These calculated values have been blurred a little, so none is exact

We ran approximate HSE06 on C on O's site next to Mg on Hf's site in polar orthorhombic HfO2 (remark: C_O–Mg_Hf(-2) has rearranged away from the named sites; the host may rearrange around C_O–Mg_Hf(-2)) and found that its -2/-4 thermodynamic level below the CBM is 2.03 eV. When N on the Si site paired with a Si vacancy [+1] in SiC in F-43m (3C, unpaired electrons: 2) is calculated with approximate HSE06 (remark: In r2SCAN a form with the empty site further from the guest, or the host further rearranged, lies up to 0.4 eV below the lowest compact form; In r2SCAN the search met a form with two or more host atoms on other elements' sites, 6.0 eV under the path's top; The r2SCAN search in 128 sites also met a path whose top is at only about 4.5 eV), the long-range migration barrier (in all three dimensions) is 5.36 eV.